compound & theory & remark & Schottky barrier to the conduction band [eV] \\
\hline
Nb$_2$C(100) (Pnma) on top of Tl$_2$O(0001) (R$\bar{3}$m) & ML-r2SCAN+rVV10 with HSE06 band edges & this method failed a lab check & -0.20 \\
Pt$_2$Si(112) (I4/mmm) on top of Te(10$\bar{1}$0) (P3$_1$21) & ML-r2SCAN+rVV10 with HSE06 band edges & this method failed a lab check & 0.30 \\
P4/nmm ZrS(001) on Pm-3m CsPbCl3(100) & ML-r2SCAN+rVV10 with HSE06 band edges & this method failed a lab check & -0.13 \\
Fm-3m Pt(100) on Pmn21 AgCd2GaS4(100) & ML-r2SCAN+rVV10 with HSE06 band edges & this method failed a lab check & 0.68 \\
Ti$_5$Si$_4$(001) (P4$_1$2$_1$2) on top of AlSb(111)A (F$\bar{4}$3m), lattice match 2 & ML-r2SCAN+rVV10 with HSE06 band edges & this method failed a lab check & 0.91 \\
LuMg(100) (Pm$\bar{3}$m) on top of OsSi(100) (P2$_1$3) & ML-r2SCAN+rVV10 with HSE06 band edges & this method failed a lab check & 0.65 \\
P63/mmc Ru(10-10) on 4H SiC(11-20) & ML-r2SCAN+rVV10 with HSE06 band edges & this method failed a lab check & 1.75 \\
CuAl(001) (C2/m) on top of ZnAl$_2$O$_4$(100) (Fd$\bar{3}$m), lattice match 2 & ML-r2SCAN+rVV10 with HSE06 band edges & this method failed a lab check & 2.30 \\